Calculated results with some random noise added

Q: What does approximate HSE give for the O_N–Ti_Al pair in wurtzite AlN?
A: The acceptor ionization energy (0/-1) is 5.79 eV.

Task: estimate the approximate HSE result for the Mg_Hf–Ti_Hf pair in hafnium oxide (HfO2) (Pca21, no. 29) (remark: the host may rearrange around Mg_Hf–Ti_Hf(0)).
Answer: ε(0/-2) − Ev 1.49 eV